# Neural-network predictions for materials that may not exist

amorphous Zn46In42Ga12 oxide by ML-r2SCAN+rVV10 (remark: a learned potential made the glass) -> Young's modulus (Y) 101 GPa
ZnMgSe (Zn content 50%)/In0.6875Al0.25Ga0.0625As0.9375P0.0625 heterojunction, (001) orientation, at the in-plane lattice constant of GaAs by ML-HSE06 + SOC (remark: this method failed a lab check) -> CBO (In0.6875Al0.25Ga0.0625As0.9375P0.0625 − Zn0.5Mg0.5Se) -0.5 eV
Tc6C5 (P3112) by ML-PBEsol -> electrical resistivity at 300 K 66 μΩ cm
Na5Tb4Si4O16F (#82) by ML-HSE06 (remark: 4f levels left out) -> estimated bandgap energy 6.6 eV
AlGaAs (Al content 43.75%)/In0.4375Al0.5Ga0.0625P heterojunction, (110) orientation, at the in-plane lattice constant of GaSb by ML-HSE06 + SOC (remark: this method failed a lab check) -> CBO (In0.4375Al0.5Ga0.0625P − Al0.4375Ga0.5625As) 0.2 eV
a-(Ge0.66Ti0.34)O2 by ML-r²SCAN (remark: a learned potential made the glass) -> static dielectric constant ε0 9
(102) CeNi2Sn2 surface (#129) by ML-r²SCAN -> vacuum work function 4.0 eV
(010) C6H5N5 surface (#9) by ML-r2SCAN+rVV10 -> specific surface energy 0.2 J m⁻²
YTh5O12 (#1) by ML-r²SCAN -> effective mass of holes 2.5 m₀
AuTaSbS5 (#186) by ML-r²SCAN -> intraband plasma energy at the r2SCAN level 1.9 eV
RbVCl2F2 (Cmmm) by ML-r2SCAN+U -> effective mass of holes 9 m₀
AlAsSb (Sb content 18.75%)/In0.25Ga0.75As0.6875Sb0.3125 heterojunction, (001) orientation, at the in-plane lattice constant of InP by ML-HSE06 + SOC (remark: this method failed a lab check) -> CBO (In0.25Ga0.75As0.6875Sb0.3125 − AlAs0.8125Sb0.1875) -0.4 eV
amorphous Zn67Zr19S10Sn4 oxide by ML-r²SCAN (remark: a learned potential made the glass) -> static dielectric constant ε0 15
Pu3Sc18NiSe16 (#221) by ML-r2SCAN+rVV10 -> incompressibility 84 GPa
RbYHgTe3 (Cmcm), Te vacancy by ML-DD-RSH-CAM (remark: further charges may be stable) -> charge-state transition level (0/-) referenced to the VBM 1.7 eV
(10-14) Hf6SO6N6 surface (#148) by ML-r²SCAN -> valence band maximum below the vacuum level 5.2 eV